Learned estimates of DFT results for possibly hypothetical materials (not first-principles results):

ML-r2SCAN and HSE06 predicts that MnCo₂Se₄ (space group Fd-3m) has a static dielectric constant of 12.6.
ML-DFT (r2SCAN) predicts that lead hexathiohypodiphosphate (Pb₂P₂S₆) (space group P2₁/c) has a static dielectric constant of 32.8.